Within ML-RPBE, the (110) surface of ScHgOS (P21/c) is found to have an E<sub>ads</sub> of CO (RPBE) of -0.2 eV. the Sm<sub>11</sub>Ga<sub>9</sub>Ni<sub>4</sub>(010) surface (Cmmm, #65) was studied in ML-RPBE, where its O adsorption energy (RPBE) equals -2.1 eV. The (110) surface of Ir2CuSb (Fm-3m) was studied in an ML model of the study of adsorption in HSE06+D4 (starting from r2SCAN+rVV10's structures), where its HSE06-D4 E<sub>ad</sub> of H equals -0.9 eV. the YNbRu<sub>2</sub>(110) surface (Fm-3m, #225) was studied in an ML model of the study of adsorption in HSE06 (starting from r2SCAN+rVV10's structures), where its DFT-HSE06 adsorption energy of atomic oxygen equals -1.9 eV. Within an ML model of the study of adsorption in HSE06+D4 (starting from r2SCAN's structures), the Mo<sub>3</sub>Co<sub>6</sub>Hg<sub>2</sub>Si<sub>16</sub>(0001) surface (R-3m, #166) is found to have a HSE06-D4 E<sub>ad</sub> of O of 1.8 eV. Within ML-RPBE, the La<sub>4</sub>Co<sub>2</sub>Sn<sub>5</sub>(20-1) surface (C2/m, #12) is found to have a C adsorption energy (RPBE) of 2.6 eV. Within ML-RPBE, the Pt<sub>5</sub>WO<sub>13</sub>(010) surface (Cm, #8) is found to have a N adsorption energy (RPBE) of 1.0 eV. Within ML-RPBE, the (001) surface of Cs4NbS2O2 (I-4) is found to have a N adsorption energy (RPBE) of 1.1 eV. The (11-20) surface of Mn4GeBi3 (P63/mmc) was studied in ML-BEEF-vdW, on RPBE's structures, where its H adsorption energy (BEEF-vdW) equals -0.3 eV. Within ML-RPBE, the La<sub>4</sub>PtCu<sub>3</sub>(100) surface (Pm, #6) is found to have a C adsorption energy (RPBE) of 2.3 eV. the ordered Al<sub>1.5</sub>In<sub>1.5</sub>Si(10-1) surface (P-1, #2) was studied in an ML model of the study of adsorption in HSE06+D4 (starting from r2SCAN's structures), where its HSE06-D4 E<sub>ad</sub> of F equals -1.4 eV. the Rh<sub>2</sub>HfAl(11-22) surface (P312, #149) was studied in ML-RPBE, where its E<sub>ads</sub> of CO (RPBE) equals -1.4 eV.